According to ML-r²SCAN+rVV10 with HSE06 band edges, a film of P2_13 RhSi (100) on Fm-3m SrO (100) (remark: this method failed a lab check) has a Φ_Bn of 1.73 eV.
At the ML-r2SCAN meta-GGA level, Ca4Ta3NbO12(100) [P4/mnc] shows a work function of 2.81 eV.
According to ML-r2SCAN meta-GGA, Y16Al15MoO48 [P-1] has a ΔE_f of -3.59 eV/atom.
At the ML-r²SCAN with HSE06 band edges level, N on S's site in Zn2TeS [I-42d] (remark: further charges may be stable) shows an ε(+/0) − E_v of 0.01 eV.
At the ML-r²SCAN+rVV10 level, monolayer MoSSe (S side down) contacted by Fe (110) shows an unrelaxed interfacial cleavage energy of 1.65 J m-2.
According to ML-r²SCAN+rVV10, I-42d CdSnAs2 (100) covered by Fm-3m ThSe (100) (remark: this method failed a lab check) has a W_sep of 1.28 J m-2.
At the ML-r2SCAN meta-GGA level, a neutral missing Ca atom in CaZn2P2 [P-3m1] (calcium-rich environment) shows a formation enthalpy of 4.31 eV.
According to ML-r2SCAN meta-GGA, Ba2LuZrHO5 [Pmc21] has an electron effective mass m* of 1.16 m₀.
According to ML-r²SCAN+rVV10, the (211) surface of In2SbP [I-42d] has an E_surf of 0.75 J m-2.
According to ML-r²SCAN+rVV10, ZrIr4Si2(201) [P4_2/mnm] has a work function of 4.84 eV.
At the ML-r²SCAN with HSE06 band edges level, a Cl-for-O substitution in La2MoO6 [I4_1/acd] (Δμ at the growth limit of lowest defect ΔH_f) (remark: further charges may be stable) shows a formation energy for E_F in the middle of the band gap of 1.08 eV.
According to ML-r2SCAN meta-GGA, Cr2W3Si3Nb [Cmce] has a ΔE_f of -0.24 eV/atom.
According to ML-r2SCAN meta-GGA, the (01-12) surface of Cs4SnMg3I12 [R-3m] has an E_surf of 0.10 J m-2.
At the ML-r2SCAN meta-GGA level, YHf4N6 [Cmcm] shows a ħω_p of 2.91 eV.
According to ML-r2SCAN meta-GGA, amorphous Ta0.78Si0.22O1.48N0.61 (remark: a learned potential made the glass) has an ε(0) of 17.6.
According to ML-r2SCAN meta-GGA, Na3Sr2F7 [I4/mmm] has an electron effective mass m* of 0.58 m₀.